# Learned estimates of DFT results for materials that may not exist (not calculations)

According to ML-r²SCAN+rVV10 with HSE06 band edges, the andalusite-structured Al2SiO5 (101)/Cu (111) interface has an Ec − EF at the interface of 2.87 eV. According to ML-r2SCAN meta-GGA, Au5 Ca6 Ga1 [No. 71] has a K0 of 53 GPa. According to ML-r²SCAN+rVV10 with HSE06 band edges, a substitutional N impurity at the S site in S1 Te1 Zn2 [No. 122] (in the growth that favours it most) (remark: further charges may be stable) has a formation energy (EF = Eg/2) of 1.16 eV. At the ML-r2SCAN meta-GGA level, Ac1 Si4 Ta2 Ti1 Y1 [No. 76] shows a K0 of 126 GPa. According to ML-r²SCAN+rVV10, the (0001) surface of S1 Sc1 Se1 Tl1 [No. 160] (from the bulk band edges) has a valence band maximum below the vacuum level of 3.55 eV. According to ML-r2SCAN meta-GGA, Ba1 Ga2 Mg3 [No. 13] has an electron-phonon resistivity at 300 K of 61 uOhm cm. According to ML-r²SCAN and r²SCAN+rVV10, defect chalcopyrite HgAl2Te4 has an electronic dielectric constant of 8.2. According to ML-HSE06 hybrid DFT, a substitutional Zr impurity at the Sc site in scandia [No. 206] (remark: further charges may be stable) has an ε(1+/0) − Ev of 5.06 eV. According to ML-r2SCAN meta-GGA, Cr1 O20 Sc10 V4 [No. 52] has an effective hole mass of 17.1 m0. According to ML-r²SCAN+rVV10, 1L-InSe on a Cu (111) electrode has an unrelaxed work of adhesion of 0.76 J m⁻². At the ML-r²SCAN+rVV10 level, 1L-Bi2Te3 on a Zr (0001) electrode shows an unrelaxed work of adhesion of 3.52 J m⁻². According to ML-r²SCAN with HSE06's shift, amorphous Si55Fe45 oxynitride with 33% N (remark: a learned potential made the glass; this method failed a lab check) has an estimated band gap energy by the Tauc method of 3.84 eV. At the ML-r2SCAN meta-GGA level, the ZrIr2/N-terminated diamond (001) interface shows an interfacial energy of 3.09 J m⁻². At the ML-r2SCAN meta-GGA level, As1 O1 Sc2 Ti1 [No. 123] shows a formation enthalpy of -1.77 eV per atom. According to ML-r²SCAN+rVV10 with HSE06 band edges, P-3m1 MgBr2(0001) on C2221 BaNb2O6(021) has a valence band offset Ev(MgBr2) − Ev(BaNb2O6) of -0.38 eV. According to ML-r²SCAN+rVV10, Au3 Cs2 [No. 71] has a K0 of 33.1 GPa.